Estimated by a model fitted to DFT

hexagonal lanthana in P-3m1, complex of a substitutional As impurity at the La site and a substitutional C impurity at the O site / ML-predicted HSE06 (remark: shallow levels aren't counted) / transition level above valence band (-2/-4) 4.29 eV
ordered Hf0.5Zr0.5O2 in Pc, complex of a substitutional La impurity at the Hf site and a Mn interstitial, ordered alloy structure / ML-predicted HSE06 (remark: shallow levels aren't counted) / transition level above valence band (+1/0) 2.94 eV
monoclinic hafnia, complex of a substitutional Na impurity at the Hf site and a K interstitial / estimated HSE06 (remark: shallow levels aren't counted) / transition level above valence band (+1/0) 0.55 eV
wurtzite GaN in P63mc, Mn on Ga's site next to S on N's site / ML-HSE06 (remark: shallow levels aren't counted) / transition level above valence band (+2/+1) 0.26 eV
4H-silicon carbide in P6_3mc, complex of a substitutional Mg impurity at the Si site and a Li interstitial / surrogate HSE06 (remark: shallow levels aren't counted) / transition level above valence band (0/-1) 0.68 eV
zinc-blende boron nitride, complex of a substitutional Y impurity at the B site and a vacancy on the B sublattice / ML-predicted HSE06 (remark: shallow levels aren't counted) / transition level above valence band (0/-1) 2.07 eV